Neural-network predictions (not simulated directly).

Sr3Ga2S2 in R-3m was studied in ML-r²SCAN, where its absorptive part of the interband relative permittivity at 3 eV equals 5.53. Ho3AlO6 in R-3 was studied in ML-r2SCAN shifted to the HSE06 gap, where its Abbe's number equals 52.0. HfTiMn in Imma was studied in ML-r²SCAN, where its charge-current spin polarization Pj equals 15 %. K2SrV4O12 in P4/nbm was studied in ML-r²SCAN, where its Debye temperature (ΘD) equals 372 K. Within ML-r²SCAN, Y4GaSnO in Cmcm is found to have a min. plasma freq. of 1.82 eV. Within ML-r2SCAN+rVV10, MnIn2Te3S in P1 (at 300 K) is found to have a median mean free path (MFP) of heat-conducting phonons of 68 nm. Within ML-r2SCAN with HSE06's shift, amorphous SiNOH (atomic ratio Si:N:O:H = 70:5:4:21, ρ = 1.809 g/cm³) (remark: a learned potential made the glass; this method failed a lab check) is found to have a n (λ = 633 nm) of 3.24. ScLa2Pt in Cmcm was studied in ML-r²SCAN, where its wavelength of the dip in reflectivity equals 445 nm. Within ML-r²SCAN, Hf2FeGe in P2_1/m is found to have a ρ0λ along the best axis of 22.7 ×10⁻¹⁶ Ω m². Within ML-r2SCAN with HSE06 band edges, the Ca_Cd defect in Ag4CdSi2S7 in Cc (in the growth that favours it most) (remark: further charges may be stable) is found to have a formation energy in the +1 charge state with the Fermi level at the valence band maximum of 0.50 eV. Within ML-r2SCAN with HSE06 band edges, the Hf_Ta defect in Bi7Ta3O18 in P1 (in the growth that favours it most) (remark: further charges may be stable) is found to have a formation energy in the +1 charge state with the Fermi level at the valence band maximum of 1.05 eV. HfOsSi2 in Pnma was studied in ML-r²SCAN, where its reflectance (λ = 550 nm) equals 46.7 %. C13H18N4O2 in P1 was studied in ML-r2SCAN+rVV10 shifted to the HSE06 gap, where its 589 nm refractive index equals 1.73. Within ML-HSE06, Nb on Ni's site in Ni4Nb2O9 in P-3c1 (remark: further charges may be stable) is found to have a (0/+1) CTL below the CBM of 0.91 eV. Ba4Al6O12Te in I-43m was studied in ML-r²SCAN, where its effective mass of the electron polaron equals 0.74 m₀. Within ML-r2SCAN with HSE06 band edges, the Cr_Zn defect in zinc antimonite (ZnSb2O4) in P4_2/mbc (in the growth that favours it most) (remark: further charges may be stable) is found to have a formation energy in the +1 charge state with the Fermi level at the valence band maximum of -1.47 eV.